# Machine-learning estimates for known or invented materials (not first-principles results)

compound  space group  method  remark  result
TaRh3P2  P4/mmm, tetragonal  ML-r2SCAN  -  bare plasma frequency ωpl 4.68 eV
amorphous Si85Sr11P4 oxide  -  ML-r²SCAN+rVV10  a learned potential made the glass  formation energy per atom (E_form) -2.99 eV atom⁻¹